Values estimated by a neural network for materials that may not exist (not first-principles results)

SrTiGeO5 in C2/c, (100) surface, from the bulk band edges
functional: ML-HSE06
ionization potential: 7.76 eV

triclinic KNaPrSbO$_{5}$ in P$\bar{1}$, triclinic, (100) surface plane, from the bulk band edges
functional: ML-HSE06
remark: 4f levels left out
ionization potential: 5.18 eV

tetragonal AgLaF$_{4}$ in I4$_{1}$/amd, tetragonal, (110) surface plane, from the bulk band edges
functional: ML-HSE06
ionization potential: 7.46 eV

trigonal ordered MoTe$_{0.5}$S$_{1.5}$ in P3m1, trigonal, (11$\bar{2}$0) surface plane, from the bulk band edges
functional: ML-r²SCAN+rVV10
ionization potential: 4.95 eV

tetragonal PbLaO$_{2}$Cl in I4mm, tetragonal, (100) surface plane, from the bulk band edges
functional: ML-HSE06
ionization potential: 5.88 eV

orthorhombic strontium titanate in Pnma, orthorhombic, (010) surface plane, from the bulk band edges
functional: ML-HSE06
ionization potential: 6.39 eV

orthorhombic Mn$_{2}$SiSe$_{2}$S in Cmc2$_{1}$, orthorhombic, (310) surface plane, from the bulk band edges
functional: ML-r²SCAN
ionization potential: 5.64 eV

monoclinic BGe(AsS$_{4}$)$_{2}$ in C2/m, monoclinic, (301) surface plane, from the bulk band edges
functional: ML-r²SCAN
ionization potential: 6.02 eV

orthorhombic Sr$_{3}$Ga$_{2}$HfO$_{8}$ in Immm, orthorhombic, (012) surface plane, from the bulk band edges
functional: ML-r²SCAN
ionization potential: 4.70 eV

monoclinic LuSbO$_{4}$ in P2/c, monoclinic, (11$\bar{1}$) surface plane, from the bulk band edges
functional: ML-HSE06
ionization potential: 8.47 eV

NASICON-type RbHf$_{2}$(PO$_{4}$)$_{3}$, (01$\bar{1}$2) surface plane, from the bulk band edges
functional: ML-r²SCAN
ionization potential: 8.09 eV

monoclinic HfErF$_{4}$ in C2/m, monoclinic, (010) surface plane, from the bulk band edges
functional: ML-HSE06
remark: 4f levels left out
ionization potential: 3.56 eV

Sr2YCu2FeO7 in Ima2, (310) surface, from the bulk band edges
functional: ML-r²SCAN+U
ionization potential: 4.52 eV

monoclinic In$_{8}$Ga$_{7}$Ag$_{2}$SbO$_{27}$ in C2, monoclinic, (021) surface plane, from the bulk band edges
functional: ML-HSE06
ionization potential: 7.23 eV

hexagonal Bi$_{3}$TlSnS$_{7}$ in P6$_{3}$, hexagonal, (10$\bar{1}$0) surface plane, from the bulk band edges
functional: ML-HSE06
ionization potential: 5.79 eV

PtS2 in P63/mmc, (0001) surface, from the bulk band edges
functional: ML-HSE06
ionization potential: 6.26 eV

orthorhombic rubidium tetrafluoroborate in Pnma, orthorhombic, (001) surface plane, from the bulk band edges
functional: ML-HSE06
ionization potential: 10.49 eV

orthorhombic Sr$_{2}$Al$_{6}$O$_{11}$ in Pnnm, orthorhombic, (110) surface plane, from the bulk band edges
functional: ML-r²SCAN+rVV10
ionization potential: 6.36 eV

trigonal CaZn$_{2}$P$_{2}$ in P$\bar{3}$m1, trigonal, (0001) surface plane, from the bulk band edges
functional: ML-HSE06
ionization potential: 4.75 eV

hexagonal bismuth indate in P6$_{3}$/mmc, hexagonal, (10$\bar{1}$0) surface plane, from the bulk band edges
functional: ML-HSE06
ionization potential: 5.91 eV

triclinic Sr$_{5}$Cu$_{4}$GeP$_{18}$ in P$\bar{1}$, triclinic, (112) surface plane, from the bulk band edges
functional: ML-HSE06
ionization potential: 4.88 eV

monoclinic Sr$_{2}$AlRu$_{2}$VO$_{10}$ in C2, monoclinic, (100) surface plane, from the bulk band edges
functional: ML-HSE06
ionization potential: 5.54 eV

orthorhombic Ce$_{2}$AgScTe$_{5}$ in Cmc2$_{1}$, orthorhombic, (010) surface plane, from the bulk band edges
functional: ML-HSE06
ionization potential: 5.13 eV

orthorhombic Cu$_{2}$HfF$_{8}$ in I222, orthorhombic, (001) surface plane, from the bulk band edges
functional: ML-HSE06
ionization potential: 10.39 eV